Task: estimate the ML-r²SCAN+rVV10 with HSE06 band edges result for a film of NiAl(110) on X2 oxyorthosilicate-structured Y2SiO5(001).
Answer: Schottky barrier to the conduction band 3.0 eV

Task: estimate the ML-r²SCAN+rVV10 with HSE06 band edges result for a film of Cd(0001) on rock salt-structured SrO(110).
Answer: Schottky barrier to the conduction band 1.5 eV

Task: estimate the ML-r²SCAN+rVV10 with HSE06 band edges result for Cu3Au(111) on Mg2SiO4(100) (olivine structure).
Answer: Schottky barrier to the conduction band 3.7 eV

Task: estimate the ML-r²SCAN+rVV10 with HSE06 band edges result for a film of Sc(0001) on fluorite-structured BaF2(111).
Answer: Schottky barrier to the conduction band 1.5 eV